Approximate values: calculated results with some random noise added.

In the case of vacancy-assisted diffusion of substitutional magnesium on platinum sites in Pt (platinum) (Fm-3m, fcc), the single-vacancy formation energy from approximate DFT-r2SCAN is about 0.1 eV.
Evaluating the (5+/4+) level relative to the valence band maximum for Ge on Y's site next to N on O's site in cubic Y2O3 (Ia-3) (remark: Ge_Y–N_O(+5) may not be converged) with approximate DFT-r2SCAN gives about -0.64 eV.
Going by approximate DFT-HSE06, the complex binding energy for neutral defects (positive if bound) for H(i)-Va(Al) in cubic aluminum arsenide (remark: v_Al–H_i can rearrange into a lower defect; v_Al can rearrange into a lower defect) should be 2.87 eV.
Within approximate DFT-HSE06, the complex binding energy for neutral defects (positive if bound) for Mn(Ga)-F(N) in alpha-gallium nitride comes to about 2.23 eV.
We consider the Ge/Si(110) heterojunction with B on an interfacial Ge or Si site (impurity sheet density 1.59×10¹⁴ cm⁻²), for which the approximate DFT-r2SCAN energy change on moving the impurity from the main interface site to a substitutional site in the first silicon atomic layer is 0.08 eV.
Note that the approximate DFT-HSE06 (2+/+) level relative to the valence band maximum for Si(Y)-Al(Y) in cubic yttria (Ia-3) is about 0.8 eV.
The entry for Si(C)-C(Si) in 4H-silicon carbide records the approximate DFT-HSE06 complex binding energy for Fermi level at the conduction band minimum (positive if bound) as about 2.3 eV.
At the approximate r2SCAN (Ansatz, unrelaxed, k points: 4) level, the ΔE_seg (bulk reference) for Se_Ge at the a-Ti0.33(Si,Ge)0.67/Si0.5Ge0.5 interface (layer 1, site 3, neighbors: 1 Ti + 2 Ge + 1 Si, sample 2) is -1.7 eV.
Note that the approximate DFT-r2SCAN migration barrier in the (0 1 0) plane for interstitial helium (He(i)) diffusion in HfZrO4 (HZO) (Pc, ordered ferroelectric, net charge 0) is about 1.5 eV.
As for the Lu–a-SiO2 interface (remark: a learned potential made the glass), the work of separation with slabs frozen at the interface geometry with approximate DFT-r2SCAN comes out at 3.94 J/m2.
At the approximate DFT-r2SCAN level, the (0/2-) level relative to the valence band maximum for La(Hf)-Al(Hf) in HfZrO4 (HZO) (Pc, ordered alloy) (remark: the host may rearrange around Al_Hf–La_Hf(0)) is about 0.82 eV.
The approximate r2SCAN+rVV10 result for the work of separation of a film of cubic CaF2 (111) on orthorhombic CaSO4 (001) is 0.31 J/m2.
